Surrogate-model predictions

Q: What does ML-r2SCAN+rVV10 give for hexagonal BN(0001) covered by cubic InSb(111)A?
A: The W_sep is 0.3 J m-2.

Task: estimate the ML-r2SCAN+rVV10 result for R-3m B13C2(01-12) on Pnma Cr3C2(001).
Answer: W_sep 5.3 J m-2